At the ML-r2SCAN+rVV10 level, AlScBiSe in R3m shows an average interband contribution to Im(ε) in the 800–2500 nm range of 8.0.
According to ML-PBE0, Ba6Ca2Ni3Hg4Mo5O30 in C2 has a magnetic moment per atom of 0.001 μB/atom.